Estimates from a network trained on simulations for materials that may not exist (not simulated directly).

Calculations on In4GaBi3 (C2/m) with ML-r2SCAN+rVV10 yield an absorption cross section per unit volume of a small sphere in water from 700 to 1350 nm of 1.80 μm²/μm³. Calculations on Y8GaU4 (I4/m) with ML-r²SCAN yield a universal anisotropy of 0.67. Calculations on Pb4Al3Ge (C2/m) with ML-PBEsol yield a Fermi-level density of states of 0.406 per eV per atom. With ML-r2SCAN+rVV10, we obtain for Cr(110) on Ti-ended TiB2(0001) (aluminium diboride structure) an interfacial spacing d of 2.39 Å. With ML-r2SCAN+U and HSE06, we obtain for CaSnO3 (P21/c) a highest polar LO phonon frequency of 721 cm-1. With ML-r2SCAN+rVV10, we obtain for the (100) surface plane of MgSr2S3 (Cmc2_1) an estimated surface bandgap E_g of 3.07 eV. With ML-r2SCAN+rVV10 shifted to the HSE06 gap, we obtain for In6Sb2As3P (P1) a photon energy at which the direct absorption coefficient reaches 10 μm⁻¹ of 1.93 eV. With ML-r²SCAN, we obtain for Sc6InGa2Fe6Sn (Fm-3m) a lowest-energy plasmon of 14.7 eV.